Estimates from a network trained on simulations for real and hypothetical materials (not calculations):

When Cs2S2 in P-62m, no. 189 is calculated with ML-r²SCAN and r²SCAN+rVV10, the static dielectric constant κ is 5.54. We ran ML-r²SCAN and HSE06 on BeCr8Ru2O27 in R3c, no. 161 and found that its static dielectric constant κ is 9.3. When V5W(PO4)6 in P1, no. 1 is calculated with ML-r²SCAN+U, with HSE06's ε∞, the static dielectric constant κ is 9.1. When BaCa2Cd3Ge3S12 in P-4m2, no. 115 is calculated with ML-r²SCAN+rVV10, the static dielectric constant κ is 11.2. We ran ML-r²SCAN and r²SCAN+rVV10 on SrYPSe in R3m and found that its static dielectric constant κ is 16.3. When Cs2Te2 in Pbam, no. 55 is calculated with ML-r²SCAN and r²SCAN+rVV10, the static dielectric constant κ is 8.4. When In2Al2Te3S in C2, no. 5 is calculated with ML-r2SCAN meta-GGA, the static dielectric constant κ is 13.1. We ran ML-r2SCAN meta-GGA on NaLaPdO3 in P-1, no. 2 and found that its static dielectric constant κ is 15.3. When Sm3BO3N2 in Pnma, no. 62 is calculated with ML-r2SCAN meta-GGA, the static dielectric constant κ is 18.8. When Zn3Cd3GeO8 in Fm-3m, no. 225 is calculated with ML-r²SCAN and HSE06, the static dielectric constant κ is 17.3. When ThZr2O6 in C2/c, no. 15 is calculated with ML-HSE06 hybrid DFT, the static dielectric constant κ is 21.5. We ran ML-r²SCAN+U and HSE06 on Zr3TiMn4Cr8O24 in P2_1, no. 4 and found that its static dielectric constant κ is 16.5.